compound  symmetry  system  method  remark  result
SrLa$_{2}$O$_{2}$  I4/mmm  Sr–La exchange defect, charge: 0  ML-DFT (r2SCAN)  -  energy to exchange two nearby atoms 0.51 eV
Au$_{2}$Sr$_{3}$Sb$_{2}$  C2/m  -  ML-DFT (r2SCAN)  -  bulk modulus 42.4 GPa
KCl(100)/Cs$_{2}$SnCl$_{6}$(110) heterostructure  -  -  ML-r2SCAN+rVV10 with HSE06 band edges  -  valence offset (film less substrate) 0.85 eV
tantalum hemicarbide  I4mm  -  ML-DFT (r2SCAN)  -  phonon-limited resistivity at 300 K 18.2 μΩ cm
Ti$_{5}$Si$_{3}$–β-Ga$_{2}$O$_{3}$(100) interface  -  -  ML-DFT (r2SCAN)  -  interface energy -1.64 J/m²
TiZrCa$_{2}$Si$_{2}$O$_{10}$  P$\bar{1}$  niobium dopant on a zirconium site (NbZr)  ML-r2SCAN with HSE06 band edges  further charges may be stable  transition level above valence band (+1/0) 3.97 eV
LaB  Cmcm  (130)-oriented surface  ML-DFT (PBEsol)  -  work function 2.66 eV
a-Y$_{2}$O$_{3}$-SiO$_{2}$-Sc$_{2}$O$_{3}$-Al$_{2}$O$_{3}$ (molar ratio 33.3:48.5:14.4:3.8)  -  -  ML-DFT (r2SCAN)  a learned potential made the glass  formation energy -3.47 eV/atom
a-La$_{2}$O$_{3}$-SiO$_{2}$-Al$_{2}$O$_{3}$-HfO$_{2}$ (molar ratio 23.6:37.5:15.3:23.6)  -  -  ML-r2SCAN+rVV10  a learned potential made the glass  density 5.26 g/cm³
YNi2TmSi  P4/nmm  -  ML-DFT (r2SCAN)  -  bulk modulus 107 GPa
a-HfO$_{2}$-TeO$_{2}$-Al$_{2}$O$_{3}$ (molar ratio 58.3:37.5:4.2)  -  -  ML-r2SCAN+rVV10  a learned potential made the glass  density 7.24 g/cm³
Ag$_{2}$Pt  P6$_{3}$/mmc  -  ML-DFT (r2SCAN)  -  phonon-limited resistivity at 300 K 3.63 μΩ cm
RhTe2 on diamond(111)  -  -  ML-DFT (r2SCAN)  -  interface energy 3.68 J/m²
1L-SnS$_{2}$ on a Ru(0001) electrode  -  -  ML-r2SCAN+rVV10 with HSE06 band edges  this method failed a lab check  electron barrier 0.81 eV
BaSn$_{0.25}$Ti$_{0.75}$O$_{3}$/BaSnO$_{3}$ heterojunction on a (001) CaZr$_{0.5}$Ge$_{0.5}$O$_{3}$ substrate  -  -  an ML model of a dielectric-dependent hybrid + spin-orbit coupling  this method failed a lab check  electron barrier from the first layer into the second -0.37 eV
GaInSb$_{2}$  P$\bar{4}$m2  aluminum dopant on a gallium site (AlGa)  ML-r2SCAN+rVV10 with HSE06 band edges  further charges may be stable  transition level above valence band (0/-1) 0.83 eV